| formula | space group | system | theory | result |
|---|---|---|---|---|
| (100)-oriented Ir3Ti4 surface | Pm-3m | - | ML-r²SCAN | Cl adsorption energy (r2SCAN) -2.6 eV |
| (11-23)-oriented zinc metagermanate surface | R-3 | - | ML-RPBE | ΔE_N (RPBE) 2.7 eV |
| (0001)-oriented Hf2ScYErN5 surface | R3m | - | ML-BEEF-vdW, on RPBE's structures | H adsorption energy (BEEF-vdW) -1.1 eV |
| NdNiAl | P-62m | (11-21) surface | ML-r²SCAN | O adsorption energy (r2SCAN) -2.5 eV |